According to ML-r2SCAN+rVV10, the Pd(111) (Fm3̄m)/Ni₃Si(100) (Pm3̄m) interface (remark: this method failed a lab check) has a work of separation (WoS) of 4.69 J/m2.